All results below come from a machine-learned surrogate that estimates what the named method would give; none is a calculation or measurement. Some random noise has been added.

Using ML-estimated HSE06, we find that the binding energy (energy released when two neutral defects form a neutral pair) for an extra Mn atom between lattice sites trapped at a vacancy on the P sublattice in zinc-blende GaP is 2.9 eV.
ML-estimated HSE06 puts the binding energy (separated minus paired, all defects neutral) for a complex of Te on the O sublattice and one Na atom in place of a host Sn atom at nearest-neighbour separation in SnO at 0.0 eV.
For the 1NN complex of Ni occupying one Al site with the Mg_Al substitutional defect in θ-Al2O3, the pair binding strength (energy by which the neutral pair lies below its separate neutral constituents) expected from ML-estimated HSE06 is 1.45 eV.
System: a single Bi atom replacing B directly beside one In atom in place of a host B atom in cubic BN (remark: all defects neutral); functional: ML-estimated HSE06; binding energy: 0.3 eV.
At the ML-estimated HSE06 level, the neutral complex binding energy for a complex of B at a site normally held by W and a vacancy left by a missing S atom at nearest-neighbour separation in bulk 2H-WS2 is 0.64 eV.
Next is the Ca-on-Hf substitution as a nearest neighbour of interstitial Cu in monoclinic HfO2, where ML-estimated HSE06 puts the pair binding energy (energy of the isolated neutral defects minus that of the neutral pair) at about 4.81 eV.
In the case of one Ag atom in an interstitial position captured by the Zn vacancy in zinc-blende ZnS (remark: all defects neutral), the defect-pair binding energy from ML-estimated HSE06 is 5.4 eV.
